Estimates, from a fitted model

Columns: ML-estimated volume modulus [GPa]; ML-estimated volume per atom [Å^3]; ML-estimated formation enthalpy [eV/atom]
K3Be2Br3Cl4: 17, 27.4, -1.9
IrSTi2: 180, 15.17, -1.1
Al0.8Co6.32W0.176Mo0.704: 200, 11.62, -0.08
Nb6SiRhN4: 260, 12.43, -1.0
CaReH9: 29, 9.06, -0.20
TaSeP: 130, 17.91, -0.80
Ti0.42V0.58: 130, 15.36, -0.02
MgP4Pd6: 140, 14.90, -0.58
FeSe8Ta6: 90, 19.73, -0.79
LaAlSe3: 61, 25.0, -1.7